Estimates, from a fitted model

# ML-estimated lattice part of the thermal conductivity [W/(m K)]; ML-estimated Debye temperature Θ_D [K]; ML-estimated formation enthalpy [eV/atom]; ML-estimated melting point [K]; ML-estimated bulk modulus [GPa]
SiSbSe₃ | 1.4, 200, -0.39, 887, 33.3
Ag₀.₀₀₄Cu₀.₀₀₆Bi₂S₃ | 1.0, 190, -0.30, 1038, 37.0
AgIn₀.₄Sc₀.₆Te₂ | 0.54, 170, -0.65, 1114, 39.8
Ta0.81Co0.97Ni0.03Sb | 2.8, 320, -0.30, 1619, 152
Cs₃InAs₂ | 0.49, 120, -0.57, 908, 15.3
InHgCuS₃ (F4̄3m) | 1.0, 210, -0.47, 1139, 64
HoTaS | 12, 270, -1.25, 2271, 126
Sr₃Zn₂As₄ | 1.7, 270, -0.94, 1540, 52
Fe₁.₁Ni₁.₉P | 3.5, 380, -0.46, 1295, 192
BaCo₂Sb₂ | 3.2, 250, -0.47, 1384, 56
RbTiO3 (P-1) | 1.9, 320, -2.77, 1218, 49.1
SnB2Te4 | 1.8, 180, -0.06, 915, 29.0
LaAlPd | 2.6, 230, -0.82, 1397, 79
Ta0.81Au0.05Pd0.95Sb (F-43m) | 2.0, 200, -0.38, 1452, 132
ErW₂B₄ | 20, 540, -0.55, 2677, 260
ZrBiPd | 2.4, 190, -0.61, 1500, 109
Al₀.₃₉Ga₀.₆₁As (F4̄3m) | 24, 350, -0.50, 1481, 76
CaCd2Bi2 | 1.0, 160, -0.39, 847, 41.2
Cu₂Hg₀.₄Cd₀.₆SnTe₄ (I4̄2m) | 1.3, 190, -0.24, 901, 48.2
Ba₀.₆₉Sr₀.₂₃Fe₄Sb₁₂.₀₄ | 1.8, 290, -0.20, 1156, 88
Pr₀.₉Fe₃.₉₂Mn₀.₀₈Sb₁₂ | 1.3, 300, -0.21, 1191, 90
Sr₂CdO₃ | 4.6, 390, -2.48, 1948, 101
Ca₅Mg₁₉As₁₆ | 3.4, 360, -0.95, 1684, 50
CuZr₃ | 4.8, 270, -0.14, 1356, 101